Surrogate-model predictions

Crystal	Theory	Remark	Work of separation [J/m²]
I-42d CaGeN2(001) on I-4 ZnAl2Se4(100)	ML-predicted r2SCAN+rVV10	-	1.47
LaZn(100) [Pm-3m] deposited on Mo(111) [Im-3m]	ML-predicted r2SCAN+rVV10	-	3.74
Pmmn Ag3Sn(001) on P2/c MgWO4(010)	ML-predicted r2SCAN+rVV10	this method failed a lab check: work of separation	0.38
Pm-3m NdZn(110) on Pm-3m KZnF3(110)	ML-predicted r2SCAN+rVV10	this method failed a lab check: work of separation	1.36
Cu3Sn(001) [Pmmn] deposited on Li2O(111) [Fm-3m]	ML-predicted r2SCAN+rVV10	this method failed a lab check: work of separation	0.61
Co(0001) [P63/mmc] deposited on KPrS2(10-14) [R-3m]	ML-predicted r2SCAN+rVV10	this method failed a lab check: work of separation	1.19
diamond-type C(001)–La(001) interface	ML-predicted r2SCAN+rVV10	this method failed its lab check	3
RaF2(111) [Fm-3m] deposited on GaAs(111)B [F-43m]	ML-predicted r2SCAN+rVV10	-	0.98
YPt2(100) [Fd-3m] deposited on TmMg(100) [Pm-3m]	ML-predicted r2SCAN+rVV10	-	3.75
Tb(10-10) [P63/mmc] deposited on WC(10-10) [P-6m2]	ML-predicted r2SCAN+rVV10	-	4.26
Fm-3m Ag(111) on I4/mmm WSi2(001)	ML-predicted r2SCAN+rVV10	-	2.18
P63/mmc RhTe(10-10) on Im-3m W(110)	ML-predicted r2SCAN+rVV10	-	2.97
NiAs(10-10) [P63/mmc] deposited on AgAlSe2(101) [I-42d]	ML-predicted r2SCAN+rVV10	this method failed a lab check: work of separation	0.62
I4/mmm NbPd3(101) on Pm-3m HoRh(100)	ML-predicted r2SCAN+rVV10	-	4.72
TaSi2(0001) [P6422] deposited on K3P(0001) [P63/mmc]	ML-predicted r2SCAN+rVV10	this method failed a lab check: work of separation	0.62
P6/mmm YB2(10-11) on P2/c ScTaO4(110)	ML-predicted r2SCAN+rVV10	this method failed a lab check: work of separation	1.39